Estimates, from a fitted model

ML-estimated E_g [eV]
Ge₄O₁₁Pr₂ is 4.62
Sr₀.₉Hg₀.₁OsCl₆ (strontium mercury osmium chloride) is 1.79
monoclinic PSV [P2₁/c] is 0.35
Ca₃Ga₂P₄ (calcium gallium phosphide) is 1.64
Ag₂.₄Cu₀.₆PS₄ is 2.34
CdMnSe₂ (cadmium manganese selenide) is 2.44
Sc2S2O is 2.57
La₃O₁₁PTe₂ is 4.33